These calculated values have been blurred a little, so none is exact

approximate HSE06 hybrid DFT predicts that the fluorine–phosphorus complex (F$_{C}$–P$_{C}$) in 4H-silicon carbide (remark: at or just beyond a band edge in HSE06) has an acceptor level (-/0) above E$_{v}$ of 3.38 eV.